formula & symmetry & method & birefringence value (Δn) at λ = 589 nm \\
\hline
Ba5LuTc3O14 & P1 & ML-r²SCAN shifted to the HSE06 gap & 0.7 \\
InPuBr6 & C2 & ML-r²SCAN+rVV10 shifted to the HSE06 gap & 0.06 \\
Fr3AuGe4 & P2/m & ML-r²SCAN shifted to the HSE06 gap & 1.1 \\
Li2SnCl6 & P-31m & ML-r²SCAN+rVV10 shifted to the HSE06 gap & 0.022 \\
V2Cl3F & C2/m & ML-r²SCAN+U shifted to the HSE06 gap & 0.07 \\
C6H20N4Si & P2_1/m & ML-r²SCAN+rVV10 shifted to the HSE06 gap & 0.022 \\
K2CrF5 & C2/c & ML-r²SCAN+U shifted to the HSE06 gap & 0.016 \\
Mg(ClO3)2·2H2O & P2_1/c & ML-r²SCAN shifted to the HSE06 gap & 0.09 \\
LaAu2(SO4)4 & C2/m & ML-r²SCAN shifted to the HSE06 gap & 0.4 \\
Nd3MoO6(BO3) & P6_3 & ML-r²SCAN shifted to the HSE06 gap & 0.04 \\
Ga2BRu6C6N3 & P-1 & ML-r²SCAN shifted to the HSE06 gap & 0.7 \\
KTl2AlTe3 & P2_1/c & ML-r²SCAN+rVV10 shifted to the HSE06 gap & 0.3 \\